Estimates for ideal, clean interfaces

| crystal | method | remark | work of separation [J/m²] |
|---|---|---|---|
| Im-3m W(111) on P63mc PbI2(0001) [4H polytype] | ML-predicted r²SCAN+rVV10 | this method failed a lab check: work of separation | 0.75 |
| Pm-3m MgAu(110) on Fd-3m HfMo2(111) | ML-predicted r²SCAN+rVV10 | - | 3.13 |
| P63/mcm Y5Ge3(10-10) on P63/mmc Cd(0001) | ML-predicted r²SCAN+rVV10 | - | 1.9 |
| α-Pt2Si(100) deposited on cubic Si(100) | ML-predicted r²SCAN+rVV10 | this method failed a lab check: work of separation | 3.17 |
| Pm-3m Ca3PN(110) on I-42d CuGaSe2(110) | ML-predicted r²SCAN+rVV10 | - | 1.16 |
| Pm-3n W(111) on P4/mmm CuAu(110) | ML-predicted r²SCAN+rVV10 | - | 4.2 |
| hexagonal V2AlC(0001) deposited on CsCl-type NdZn(111) | ML-predicted r²SCAN+rVV10 | - | 3.41 |
| Cu3Au(111)–Nb2C(01−12) (anti-CdI2 structure) interface | ML-predicted r²SCAN+rVV10 | this method has passed no lab check, and failed one on pairs that react | 3.14 |